{"formula": "MgS", "sg": "F4̄3m, cubic", "case": "diffusion of interstitial sulfur, path: the easiest", "xc": "ML-HSE06 on a learned potential's paths", "activation barrier for hopping [eV]": 0.62}
{"formula": "C3H9Cl3GaOP", "sg": "Cc", "case": "H migration by the vacancy mechanism, charge: 2, path: the easiest", "xc": "ML-r2SCAN on a learned potential's paths", "activation barrier for hopping [eV]": 0.51}
{"formula": "Ca₂RuGe₂", "sg": "C2/m, monoclinic", "case": "calcium vacancy (v_{Ca}) diffusion, path: the easiest", "xc": "ML-r2SCAN on a learned potential's paths", "activation barrier for hopping [eV]": 0.90}
{"formula": "K₅Pd₃WS₈", "sg": "P3̄, trigonal", "case": "diffusion of interstitial potassium, ion charge: 3, path: the easiest", "xc": "ML-r2SCAN+rVV10 on a learned potential's paths", "activation barrier for hopping [eV]": 0.38}
{"formula": "KSnPS₄", "sg": "P2₁/c, monoclinic", "case": "diffusion of interstitial potassium, ion charge: 2, path: the easiest", "xc": "ML-r2SCAN+rVV10 on a learned potential's paths", "activation barrier for hopping [eV]": 0.32}
{"formula": "GaYO₃", "sg": "R32, rhombohedral", "case": "oxygen vacancy (v_{O}) diffusion, ion charge: -2, path: the easiest", "xc": "ML-r2SCAN on a learned potential's paths", "activation barrier for hopping [eV]": 0.48}
{"formula": "CrRuF₆", "sg": "R3̄, rhombohedral", "case": "diffusion of interstitial fluorine, ion charge: -1, path: the easiest", "xc": "ML-HSE06 on a learned potential's paths", "activation barrier for hopping [eV]": 0.36}
{"formula": "SnSb₂Te₄", "sg": "R3̄m, rhombohedral", "case": "tin vacancy (v_{Sn}) diffusion, ion charge: 2, path: the easiest", "xc": "ML-r2SCAN+rVV10 on a learned potential's paths", "activation barrier for hopping [eV]": 1.53}
{"formula": "Li2USnSe4", "sg": "P2/m", "case": "Sn migration by the vacancy mechanism, charge: 1, path: the easiest", "xc": "ML-r2SCAN on a learned potential's paths", "activation barrier for hopping [eV]": 1.00}
{"formula": "Sc₂Mg₃Zn₃", "sg": "R3m, rhombohedral", "case": "magnesium vacancy (v_{Mg}) diffusion, path: the easiest", "xc": "ML-r2SCAN on a learned potential's paths", "activation barrier for hopping [eV]": 0.50}
{"formula": "Mg₇CdO₈", "sg": "P4/mmm, tetragonal", "case": "oxygen vacancy (v_{O}) diffusion, ion charge: -2, path: the easiest", "xc": "ML-HSE06 on a learned potential's paths", "activation barrier for hopping [eV]": 1.70}
{"formula": "cubic HgF₂", "case": "fluorine vacancy (v_{F}) diffusion, ion charge: -1, path: the easiest", "xc": "ML-r2SCAN on a learned potential's paths", "activation barrier for hopping [eV]": 0.21}
{"formula": "BiSbS3", "sg": "R-3m", "case": "Bi migration by the vacancy mechanism, charge: 3, path: the easiest", "xc": "ML-r2SCAN+rVV10 on a learned potential's paths", "activation barrier for hopping [eV]": 1.19}
{"formula": "HgCd₃Se₄", "sg": "P4̄3m, cubic", "case": "diffusion of interstitial cadmium, ion charge: 2, path: the easiest", "xc": "ML-HSE06 on a learned potential's paths", "activation barrier for hopping [eV]": 0.58}
{"formula": "LaInO3", "sg": "Pnma", "case": "La migration by the vacancy mechanism, charge: 3, path: the easiest", "xc": "ML-HSE06 on a learned potential's paths", "activation barrier for hopping [eV]": 3.01}
{"formula": "MgNb₂O₆", "sg": "C2/m, monoclinic", "case": "diffusion of interstitial magnesium, ion charge: 2, path: the easiest", "xc": "ML-HSE06 on a learned potential's paths", "activation barrier for hopping [eV]": 1.25}
{"formula": "Ba₂Al₅GePt₅", "sg": "P6̄m2, hexagonal", "case": "barium vacancy (v_{Ba}) diffusion, path: the easiest", "xc": "ML-r2SCAN on a learned potential's paths", "activation barrier for hopping [eV]": 1.47}
{"formula": "ZrNbN", "sg": "P4/nmm, tetragonal", "case": "nitrogen vacancy (v_{N}) diffusion, path: the easiest", "xc": "ML-r2SCAN on a learned potential's paths", "activation barrier for hopping [eV]": 2.40}
{"formula": "MgIrO₃", "sg": "R3̄, rhombohedral", "case": "diffusion of interstitial magnesium, ion charge: 2, path: the easiest", "xc": "ML-r2SCAN on a learned potential's paths", "activation barrier for hopping [eV]": 1.66}
{"formula": "BaLu₂Ta₂O₉", "sg": "Cmc2₁, orthorhombic", "case": "barium vacancy (v_{Ba}) diffusion, ion charge: 2, path: the easiest", "xc": "ML-HSE06 on a learned potential's paths", "activation barrier for hopping [eV]": 3.53}
{"formula": "VPd₃", "sg": "I4/mmm, tetragonal", "case": "palladium vacancy (Va_{Pd}) diffusion, path: the easiest", "xc": "ML-r2SCAN on a learned potential's paths", "activation barrier for hopping [eV]": 1.08}
{"formula": "CaCrO₄", "sg": "P2₁/c, monoclinic", "case": "calcium vacancy (v_{Ca}) diffusion, ion charge: 2, path: the easiest", "xc": "ML-HSE06 on a learned potential's paths", "activation barrier for hopping [eV]": 1.53}
{"formula": "RhPt", "sg": "P4/mmm, tetragonal", "case": "rhodium vacancy (v_{Rh}) diffusion, path: the easiest", "xc": "ML-r2SCAN on a learned potential's paths", "activation barrier for hopping [eV]": 1.64}
{"formula": "LaP", "sg": "F4̄3m, cubic", "case": "phosphorus vacancy (v_{P}) diffusion, ion charge: -3, path: the easiest", "xc": "ML-r2SCAN on a learned potential's paths", "activation barrier for hopping [eV]": 1.30}